CuY2F8 (Pnnm), at 300 K by ML-DFT-r2SCAN → median lifetime (heat carriers) 4.02 ps
In2GaSb3 (I-4m2), Sn incorporated on the In sublattice (Sn_In) by ML-DD-RSH-CAM (remark: further charges may be stable) → transition level below conduction band (+1/0) 0.00 eV